Machine-learning estimates, not calculations

I4/m Nb4N5(001) on Fm-3m SrTe(100) was studied in ML-r2SCAN+rVV10 (remark: this method failed a lab check: work of separation), where its work of separation per unit area equals 1.02 J m⁻².
Within ML-r2SCAN+rVV10, SiC(10−10) (4H type) covered by Ru(0001) (remark: this method failed its lab check) is found to have an interface separation energy of 3.6 J m⁻².
Within ML-r2SCAN+rVV10, Fm-3m ThP(100) on P63/mmc Hf(0001) is found to have a work of separation per unit area of 2.55 J m⁻².
Within ML-r2SCAN+rVV10, trigonal Ti2O(01-11) on a trigonal MgBe2N2(10-11) substrate (remark: this method failed a lab check: work of separation) is found to have a work of separation per unit area of 2.63 J m⁻².